# Properties predicted by machine learning for materials that may not exist (not calculations)

## SiO₂(111) (α-cristobalite type) with a CoAl(110) overlayer
ML-r2SCAN+rVV10 results
remark: this method failed a lab check
separation work: 0.75 J/m^2

## VSi-terminated A15-type V₃Si(001) with a Pb(111) overlayer
ML-r2SCAN+rVV10 results
remark: this method failed a lab check
separation work: 2.02 J/m^2

## Ga₂O₃(0001) (corundum type) with a Nb(110) overlayer
ML-r2SCAN+rVV10 results
remark: this method failed a lab check
separation work: 2.16 J/m^2

## Ta-terminated ε-Fe2N-type Ta₂N(101̄1) with an Ir(111) overlayer
ML-r2SCAN+rVV10 results
remark: this method failed a lab check
separation work: 5.80 J/m^2

## Re(0001) on V-ended V3Si(001) (A15 structure)
ML-r2SCAN+rVV10 results
remark: this method failed a lab check
separation work: 4.87 J/m^2

## rutile-type MgF₂(100) with a Cu(111) overlayer
ML-r2SCAN+rVV10 results
remark: this method failed a lab check
separation work: 0.34 J/m^2

## cubic perovskite-type SrVO₃(110) with a CoAl(110) overlayer
ML-r2SCAN+rVV10 results
remark: this method failed a lab check
separation work: 1.50 J/m^2

## orthorhombic perovskite-type LaInO₃(100) with a Pd(001) overlayer
ML-r2SCAN+rVV10 results
remark: this method failed a lab check
separation work: 1.68 J/m^2

## orthorhombic perovskite-type LaScO₃(001) with a Be(0001) overlayer
ML-r2SCAN+rVV10 results
remark: this method failed a lab check
separation work: 1.50 J/m^2

## CuAl2-type Ta₂B(101) with a Cr(110) overlayer
ML-r2SCAN+rVV10 results
remark: this method failed a lab check
separation work: 4.35 J/m^2

## Al(111) on HfN(001) (rock salt structure)
ML-r2SCAN+rVV10 results
remark: this method failed a lab check
separation work: 2.03 J/m^2

## monoclinic tungsten trioxide-type WO₃(1̄01) with a CuAu(101) overlayer
ML-r2SCAN+rVV10 results
remark: this method failed a lab check
separation work: 0.53 J/m^2

## aluminium diboride-type MgB₂(101̄1) with a Rh(001) overlayer
ML-r2SCAN+rVV10 results
remark: this method failed a lab check
separation work: 4.43 J/m^2

## B-terminated aluminium diboride-type ScB₂(112̄1) with an Ag(111) overlayer
ML-r2SCAN+rVV10 results
remark: this method failed a lab check
separation work: 2.49 J/m^2

## cuprite-type Cu₂O(111) with a Ni(111) overlayer
ML-r2SCAN+rVV10 results
remark: this method failed a lab check
separation work: 2.43 J/m^2

## trigonal boria-type B₂O₃(011̄1) with a Cu(001) overlayer
ML-r2SCAN+rVV10 results
remark: this method failed a lab check
separation work: 0.39 J/m^2